BaAgCuGe₂ (P4₂/mcm) was studied in ML-r²SCAN, where its unscreened plasma energy of the conduction electrons equals 5.12 eV.
Within ML-r²SCAN, Nb4CuGeC2 (P-6m2) is found to have an unscreened plasma energy of the conduction electrons of 3.38 eV.
L12 CuPd₃ was studied in ML-r²SCAN, where its unscreened plasma energy of the conduction electrons equals 6.81 eV.
MgZrIn₂Te₃ (Fd-3m) was studied in ML-r2SCAN+rVV10, where its unscreened plasma energy of the conduction electrons equals 1.54 eV.
Within ML-r²SCAN, V₃ZnGa₈Cu₂W₅ (P-6m2) is found to have an unscreened plasma energy of the conduction electrons of 3.05 eV.
Within ML-r2SCAN+rVV10, Ir₂InSe (R3m) is found to have an unscreened plasma energy of the conduction electrons of 4.33 eV.
Within ML-r²SCAN, Cr₆Si₃Ni₂P₁₁ (C222) is found to have an unscreened plasma energy of the conduction electrons of 1.66 eV.
SrPd₄In₄ (I4/m) was studied in ML-r²SCAN, where its unscreened plasma energy of the conduction electrons equals 4.64 eV.
PrAuPb (P63mc) was studied in ML-r²SCAN, where its unscreened plasma energy of the conduction electrons equals 1.47 eV.
ordered Ba₃In₀.₂₅Ga₀.₇₅ (P4/mmm) was studied in ML-r²SCAN, where its unscreened plasma energy of the conduction electrons equals 1.73 eV.
Within ML-r²SCAN, Ti₆Zn₂₃Si (P4/ncc) is found to have an unscreened plasma energy of the conduction electrons of 3.06 eV.
Y₄CuTe₂Se (P2/m) was studied in ML-r2SCAN+rVV10, where its unscreened plasma energy of the conduction electrons equals 2.66 eV.
Within ML-r²SCAN, ScZnSi (P6₃/mmc) is found to have an unscreened plasma energy of the conduction electrons of 3.60 eV.
Within ML-r²SCAN, LaMgCu₄Ga₂ (R-3m) is found to have an unscreened plasma energy of the conduction electrons of 5.23 eV.
Cu2FeMg (P4/mmm) was studied in ML-r²SCAN, where its unscreened plasma energy of the conduction electrons equals 5.70 eV.
Li₄AlIn₄Ni₂ (P4₂/m) was studied in ML-r²SCAN, where its unscreened plasma energy of the conduction electrons equals 4.56 eV.
Within ML-r²SCAN, Ba5AgAu4 (P4/mmm) is found to have an unscreened plasma energy of the conduction electrons of 4.78 eV.
GdRu₃B₂ (P6/mmm) was studied in ML-r²SCAN, where its unscreened plasma energy of the conduction electrons equals 4.55 eV.
Within ML-r²SCAN, NbFe2Ni8 (P21/m) is found to have an unscreened plasma energy of the conduction electrons of 2.93 eV.
Within ML-r2SCAN+rVV10, K6ReP4 (P63mc) is found to have an unscreened plasma energy of the conduction electrons of 0.93 eV.
Ti₄AlCoGe₂ (P4/mmm) was studied in ML-r²SCAN, where its unscreened plasma energy of the conduction electrons equals 2.58 eV.
Y3IrGa3Si2 (P-62m) was studied in ML-r²SCAN, where its unscreened plasma energy of the conduction electrons equals 3.00 eV.
Th₂AuSn (P4/mmm) was studied in ML-r²SCAN, where its unscreened plasma energy of the conduction electrons equals 4.22 eV.
Within ML-r²SCAN, LaCuGaGe2 (I-4m2) is found to have an unscreened plasma energy of the conduction electrons of 4.88 eV.